Estimated by a model fitted to DFT

Compound	Case	Functional	Fixed-charge binding energy (q = -1) [eV]
polar orthorhombic HfO2	Al on Hf's site next to Mo on Hf's site	ML-HSE06	0.09